Machine-learning estimates for materials that may not exist (not first-principles results)

Calculations on Ba2MgPd4As3 (space group P-4m2, tetragonal) with ML-DFT (r2SCAN) yield a σ_abs/V for a small spherical nanoparticle in water at λ = 700–1350 nm of 8.52 μm²/μm³.